ML-DFT (r2SCAN) predicts that Zr2In2Ge7Cl3 [P6_3mc] has a formation enthalpy of -0.69 eV atom⁻¹.
ML-hybrid DFT (HSE06) predicts that hafnium zirconium oxide (HfZr2O3) [P-62m] has a formation enthalpy of -2.74 eV atom⁻¹.
ML-DFT (r2SCAN) gives LaRh2GeSi [I4mm] a formation enthalpy of -1.06 eV atom⁻¹.
ML-hybrid DFT (HSE06) gives Hg3(SO4)S2 [Cmc21] a formation enthalpy of -0.57 eV atom⁻¹.
ML-r2SCAN+rVV10 gives silver zirconium telluride (Ag2ZrTe3) [P2_1/m] a formation enthalpy of -0.54 eV atom⁻¹.
ML-r2SCAN+rVV10 predicts that C12H22Cs2 [C2/c] has a formation enthalpy of -0.18 eV atom⁻¹.
ML-DFT (r2SCAN) gives palladium gold antimonide (Pd2AuSb) [P4/mmm] a formation enthalpy of -0.21 eV atom⁻¹.
ML-DFT (r2SCAN) gives Cu2ZnB6O12 [R-3c] a formation enthalpy of -2.10 eV atom⁻¹.
ML-DFT (r2SCAN) predicts that Rh5GeSi2 [Immm] has a formation enthalpy of -0.64 eV atom⁻¹.
ML-r2SCAN+U predicts that tin magnesium oxide (SnMg11O18) [P1] has a formation enthalpy of -2.41 eV atom⁻¹.
ML-DFT (r2SCAN) gives the Sr-Au-Sn compound SrAu3Sn2 [C2/m] a formation enthalpy of -0.45 eV atom⁻¹.
ML-DFT (r2SCAN) gives Mg3As14Rh17 [P2/m] a formation enthalpy of -0.54 eV atom⁻¹.